Estimates, from a fitted model

# ML-estimated a lattice parameter [Å]; ML-estimated heat of formation [eV/atom]; ML-estimated shear modulus [GPa]
CuTi1.6Fe0.4S4 (Fd-3m) is 10.58, -1.1, 36
CaCrF4 (I4/mcm) is 5.683, -3.5, 33
La1.32Bi0.08Sr0.8Ca0.8Mn2O7 (I4/mmm) is 4.034, -2.9, 73
YMn2Sn2 (I4/mmm) is 4.233, -0.39, 36
BaGa2Sn2 (P-3m1) is 4.697, -0.46, 23
Ir0.75Pt0.25Pd (Pm-3m) is 3.486, 0.07, 100